Surrogate-model predictions

Formula	Symmetry	Case	Functional	Remark	Result
rutile germanium dioxide	P42/mnm, #136	Mn_i-V_Ge associate	ML-estimated DFT-HSE06	shallow levels aren't counted	E_c − ε(2+/+) 2.91 eV
monoclinic hafnium oxide	P21/c, #14	Re_Hf-P_O associate	ML-predicted DFT-HSE06	-	binding energy E_b (P_O^- + Re_Hf^0 ⇌ (P_O–Re_Hf)^-, > 0 is attractive) 0.9 eV
ordered Hf0.5Zr0.5O2	Pc, #7	O_i-Se_O associate, chemically ordered alloy	ML-predicted DFT-HSE06	-	binding energy E_b (Se_O^4+ + O_i^2+ ⇌ (Se_O–O_i)^6+, > 0 is attractive) 1.39 eV
aluminum nitride	-	B_Al-As_N associate	surrogate DFT-HSE06	-	binding energy E_b (Fermi level at the conduction band minimum, > 0 is attractive) 1.19 eV
sapphire (alumina)	-	W_Al-In_Al associate	ML-estimated DFT-HSE06	-	binding energy E_b (In_Al^0 + W_Al^- ⇌ (In_Al–W_Al)^-, > 0 is attractive) 0.28 eV
quartz (silica)	P3221, #154	O_i-Nb_Si associate	ML-DFT-HSE06	shallow levels aren't counted	E_c − ε(0/−) 4.78 eV
wurtzite GaN	P63mc	La on Ga's site next to interstitial N	ML-predicted DFT-HSE06	-	binding energy E_b (Fermi level at the conduction band minimum, > 0 is attractive) 0.38 eV
silicon	-	Fe_i-As_Si associate	ML-DFT-HSE06	-	binding energy E_b (As_Si^+ + Fe_i^+ ⇌ (As_Si–Fe_i)^2+, > 0 is attractive) -0.45 eV
monoclinic ZrO2	P21/c	Al on Zr's site next to Sb on Zr's site	ML-estimated DFT-HSE06	-	binding energy E_b (Fermi level at the host's own trapped hole's level, > 0 is attractive) 0.12 eV
C	Fd-3m	Ba on C's site next to Ga on C's site	ML-predicted DFT-HSE06	-	binding energy E_b (Ba_C^2+ + Ga_C^0 ⇌ (Ba_C–Ga_C)^2+, > 0 is attractive) 4.61 eV
α-tin monoxide	-	V_O-I_O associate	ML-DFT-HSE06	shallow levels aren't counted	ε(3+/+) − E_v 0.06 eV
GaP	F-43m	N migration by the vacancy mechanism, zinc-blende, on P's site, paired with a vacancy of P, charge -1	surrogate DFT-r2SCAN	-	migration barrier 2.57 eV
bulk 2H-tungsten diselenide	-	migration of the Pd interstitial, net charge 0	ML-DFT-HSE06	-	migration barrier 1.05 eV
4H-silicon carbide	-	Cu–vacancy pair moving on the Si sublattice, singly positive	ML-DFT-r2SCAN	-	migration barrier 4.14 eV
wurtzite beryllium oxide	-	Y–vacancy pair moving on the Be sublattice, singly negative	ML-predicted DFT-r2SCAN	-	migration barrier 2.51 eV
cubic boron nitride	-	In_B-Ag_B associate	estimated DFT-HSE06	shallow levels aren't counted	ε(+/0) − E_v 0.45 eV
hafnon (hafnium silicate)	-	Co_i-C_O associate	ML-estimated DFT-HSE06	-	binding energy E_b (Fermi level at the conduction band minimum, > 0 is attractive) 0.1 eV
CdTe	F-43m	Cr migration by the interstitial mechanism, zinc-blende, charge 0	ML-predicted DFT-HSE06	-	migration barrier 0.67 eV
monoclinic gallium oxide	-	Sb_Ga-Hf_Ga associate	ML-predicted DFT-HSE06	-	binding energy E_b (neutral pair from neutral constituents, > 0 is attractive) 0.16 eV
2H-molybdenum disulfide	-	In_Mo-F_S associate	surrogate DFT-HSE06	-	binding energy E_b (F_S^0 + In_Mo^2- ⇌ (F_S–In_Mo)^2-, > 0 is attractive) 0.92 eV
indium phosphide	-	C_i-Zr_In associate	ML-DFT-HSE06	shallow levels aren't counted	ε(+/0) − E_v 0.85 eV
InGaZnO4	P2/m	B on Ga's site next to a vacancy of Ga, an ordered alloy	ML-DFT-HSE06	-	binding energy E_b (B_Ga^0 + V_Ga^0 ⇌ (B_Ga–V_Ga)^0, > 0 is attractive) 0.5 eV
gallium arsenide	-	Sc_Ga-Na_Ga associate	surrogate DFT-HSE06	shallow levels aren't counted	E_c − ε(−/2−) 1.01 eV
zinc selenide	-	Na_i-K_i associate	ML-DFT-HSE06	-	binding energy E_b (K_i^+ + Na_i^+ ⇌ (K_i–Na_i)^2+, > 0 is attractive) -0.31 eV
rhombohedral lithium tantalate	-	migration of the Si interstitial, net charge 0	estimated DFT-HSE06	-	migration barrier 0.94 eV
rhombohedral LaAlO3	R-3c	N on O's site next to Zr on La's site	ML-DFT-HSE06	-	binding energy E_b (N_O^3+ + Zr_La^+ ⇌ (N_O–Zr_La)^4+, > 0 is attractive) 0.27 eV
CuAu-I ordered In0.5Ga0.5As	-	Zn_Ga-Na_Ga associate, chemically ordered alloy	surrogate DFT-HSE06	-	binding energy E_b (Na_Ga^0 + Zn_Ga^- + h⁺ ⇌ (Na_Ga–Zn_Ga)^0, > 0 is attractive) 0.23 eV
germanium	-	Ti_Ge-Be_Ge associate	surrogate DFT-HSE06	-	binding energy E_b (Fermi level at the conduction band minimum, > 0 is attractive) 0 eV
magnesium oxide	-	Fe_Mg-C_Mg associate	surrogate DFT-HSE06	-	binding energy E_b (neutral pair from neutral constituents, > 0 is attractive) 1.34 eV
zinc-blende ZnS	-	O_i-Sn_Zn associate	ML-DFT-HSE06	shallow levels aren't counted	E_c − ε(2+/0) 2.4 eV